Estimates, from a fitted model

# ML-estimated elastic constant C12 [GPa]
Tb2AlAs3: 42.9
europium yttrium oxide Eu1.6Y0.4O3: 74
Mn-Ga compound Mn4Ga: 68
Mo3Sb6.58Te0.42: 74
magnesium arsenide MgAs2: 32.9
bismuth germanide BiGe3: 41.9
silver cesium chloride Ag0.85Cs0.15Cl: 25.0
La-Al compound La2Al: 31.4
potassium rubidium cobalt fluoride K0.8Rb0.2CoF3: 47.7
sodium lanthanum oxide NaLaO2: 63
La2N0.5862C2.3448: 69
Be2GeTe4: 25.4
LaZnRh3: 114
Ni-Zn compound Ni0.75Zn0.25: 141
CBi: 60
Nb-Mo compound Nb0.8Mo0.2: 140
Lu0.03Mn0.97: 45.4
Mn-Au compound Mn3Au: 80
Al-Ga-Co-W compound Al0.76Ga0.04Co6.32W0.88: 169
magnesium silicide Mg0.4Si0.6: 45.4
LiBr0.96O0.04: 19.3
BiB6P: 72
Pd-Cu compound Pd0.1Cu0.9: 115
SrIrF6: 21.6